# Output of a DFT surrogate for possibly hypothetical materials

| Crystal | Symmetry | Case | Method | Remark | Result |
|---|---|---|---|---|---|
| GaGeTe homobilayer | - | - | ML-r2SCAN+rVV10 | this method failed a lab check | work of separation W_sep 0.25 J/m^2 |
| crystalline Ta3NbC4 on amorphous ZrO2 | - | - | ML-DFT-r2SCAN | a learned potential made the glass; this method failed a lab check | metal gate effective work function 3.9 eV |
| a-Zr–Co–N (85 at.% Zr, 5 at.% Co and 10 at.% N) | - | - | ML-DFT-r2SCAN | a learned potential made the glass | volumetric mass density 6.6 g/cm³ |
| Os₃Zr–amorphous ZrO₂ interface | - | - | ML-DFT-r2SCAN | a learned potential made the glass | unrelaxed work of adhesion 3.5 J/m^2 |
| Mn₅Hf₈Sb₁₂ | P4/mcc, #124 | antimony vacancy hopping, path: the easiest | ML-HSE06 on a learned potential's paths | - | activation energy for migration 1.0 eV |
| RaTm2Te4 | Pnma | - | ML-DFT-r2SCAN | - | shear elastic modulus 23 GPa |
| interface of Ga₀.₄₃₇₅Al₀.₅₆₂₅N with Al₀.₉₃₇₅In₀.₀₆₂₅N, (0001) orientation, at the in-plane lattice constant of Mg₀.₀₆₂₅Hg₀.₉₃₇₅O | - | - | ML-HSE06 + SOC | this method failed a lab check | valence-band edge of Al₀.₅₆₂₅Ga₀.₄₃₇₅N above that of In₀.₀₆₂₅Al₀.₉₃₇₅N 0.2 eV |
| amorphous Zr42Y32Cu9Al17 | - | - | ML-DFT-r2SCAN | a learned potential made the glass | volumetric mass density 5.3 g/cm³ |
| HfCaBaO₄ | Pnma, #62 | - | ML-DFT-r2SCAN | - | me* 0.7 mₑ |
| BiB7O12 | P1 | (11-1) surface | ML-DFT-r2SCAN | - | γ_surf 0.6 J/m^2 |
| GaMnSc₃S₇ | P2₁/c, #14 | temperature: 300 K | ML-DFT-r2SCAN | - | isotopically pure κph 1.9 W/(m K) |
| crystalline ZnNiC₂–amorphous HfO₂ interface | - | - | ML-DFT-r2SCAN | a learned potential made the glass; this method failed a lab check | metal gate effective work function 4.2 eV |
| Zn2Ta2O7 | C2/c | - | ML-r2SCAN+U and HSE06 | - | static εr 11 |
| Hf6Ga3Sn6CaTe2 | Imm2 | - | ML-r2SCAN+rVV10 | - | shear elastic modulus 60 GPa |
| Ba₂GeTe₂S₂ | P2₁/m, #11 | (101̄) facet | ML-r2SCAN+rVV10 | - | γ_surf 0.4 J/m^2 |
| TiO₂(110) (P4₂/mnm)/MoSi₂(101) (I4/mmm) junction | - | - | ML-r2SCAN+rVV10 | this method failed a lab check | W_sep 1.2 J/m^2 |
| Tl3Ce2YS6 | C2/m | (201) surface | ML-r2SCAN+rVV10 | - | γ_surf 0.6 J/m^2 |
| In0.125Al0.6875Ga0.1875As0.5625P0.4375/In0.3125Al0.6875P on Si(001) | - | - | ML-HSE06 + SOC | this method failed a lab check | valence-band edge of In₀.₁₂₅Al₀.₆₈₇₅Ga₀.₁₈₇₅As₀.₅₆₂₅P₀.₄₃₇₅ above that of In₀.₃₁₂₅Al₀.₆₈₇₅P 0.3 eV |
| Nb(110)/orthorhombic perovskite-structured LaInO₃(001) | - | - | ML-r2SCAN+rVV10 with HSE06 band edges | - | barrier height ΦBn 0.7 eV |
| Bi | R3̄m, #166 | isolated Pt solute atom | ML-r2SCAN+rVV10 | - | ΔH_sol (elemental solute reference) 0.7 eV |
| Au₃Zn₃Sb₄ | I4̄3d, #220 | (100) facet, from the bulk band edges | ML-DFT-HSE06 | - | VBM depth below vacuum 5.0 eV |
| SnCsSe₃ | P1̄, #2 | fluorine substitutional on selenium (F_Se) | ML-DD-RSH-CAM | further charges may be stable | (+/0) donor level above the valence band 1.8 eV |
| Co–Ta–Ti–Fe metallic glass (65 at.% Co, 15 at.% Ta, 11 at.% Ti and 9 at.% Fe) | - | - | ML-DFT-r2SCAN | a learned potential made the glass | per-atom formation energy 0.0 eV/atom |
| InPd₂Ca₂ | C2/c, #15 | - | ML-r2SCAN, quasi-harmonic to first order | - | average linear CTE at 300 K (r2SCAN) 15 ppm/K |